Machine-learning estimates for materials that may not exist:

ML-r²SCAN run on ZrNb3B4 (zirconium niobium boride) [Pmm2] finished: CIE L* = 75.5
ML-r²SCAN run on Au-Ru-Ta compound Au2RuTa2 [P4/mbm] finished: CIE L* = 78.1
ML-r²SCAN run on CaLa3Ta8Cu5Pd15 [I4/mmm] finished: CIE L* = 76.2
ML-r²SCAN run on Y-Sc-Sn compound Y2ScSn2 [P4/mbm] finished: CIE L* = 73.0
ML-r²SCAN run on Yb-Cu-Ga compound YbCuGa5 [P4/mmm] finished: CIE L* = 87.6
ML-r²SCAN run on Ru2GaSb (ruthenium gallium antimonide) [Cmcm] finished: CIE L* = 75.0
ML-r²SCAN run on Pd6AlSnSi (palladium aluminum tin silicide) [P-6] finished: CIE L* = 80.0
ML-r²SCAN run on AcIrAl4Si2 (actinium iridium aluminum silicide) [P4/mmm] finished: CIE L* = 78.1
ML-r²SCAN run on Sc3BiAsO [P21/m] finished: CIE L* = 67.8
ML-r²SCAN run on ScTi2Fe2Ir8Rh3 [P-3m1] finished: CIE L* = 83.2
ML-r²SCAN run on Ti-Cu-Ag compound TiCu8Ag3 [R3m] finished: CIE L* = 84.4
ML-r²SCAN run on Ca-Pd-Al compound CaPdAl [Pnma] finished: CIE L* = 81.8
ML-r²SCAN run on Ag-Au-Al compound Ag2Au4Al9 [P-3m1] finished: CIE L* = 83.4
ML-r²SCAN run on Pr-Ti-Zn-Pt compound PrTiZn7Pt6 [P63/mmc] finished: CIE L* = 80.6
ML-r²SCAN run on Zr-Sc-In-Rh compound Zr2Sc7In4Rh3 [Imma] finished: CIE L* = 76.3
ML-r²SCAN run on Zr4Rh2C (zirconium rhodium carbide) [Fd-3m] finished: CIE L* = 75.2